Compound, Space group, System, Method, Remark, Result
gamma-MnP₄, -, substitutional oxygen impurity at the phosphorus site, ML-r²SCAN with HSE06 band edges, further charges may be stable, (+1/0) charge transition level above the VBM 0.7 eV
Sr2CaF6, I4/mmm, -, ML-DFT (r2SCAN), -, K0 79 GPa
Ta₃B₄ contact to CdTe(001), -, -, ML-r²SCAN with HSE06 band edges, this method failed a lab check, Schottky barrier Φn 0.5 eV
"interface of KNbO₃ with K₀.₅Na₀.₅Ta₀.₂₅Nb₀.₇₅O₃, (001) orientation, at the in-plane lattice constant of KNbO₃", -, -, an ML model of a dielectric-dependent hybrid + spin-orbit coupling, this method failed a lab check, valence band offset of KNbO₃ with respect to K₀.₅Na₀.₅Ta₀.₂₅Nb₀.₇₅O₃ 0.0 eV
Cs6Rb3Pd6AuSe2Br22, P-62m, -, ML-hybrid DFT (HSE06), -, estimated bandgap energy 2.0 eV
amorphous Hf₀.₆₆Sc₀.₃₄O₁.₀₃N₀.₅₃, -, -, ML-r²SCAN+rVV10, a learned potential made the glass, mass per unit volume 8.1 g/cm^3
Si₃BC₃N, R3m, -, ML-DFT (r2SCAN), -, estimated bandgap energy 1.5 eV
Be₄MgTe₅, P3m1, -, ML-hybrid DFT (HSE06), -, estimated bandgap energy 2.5 eV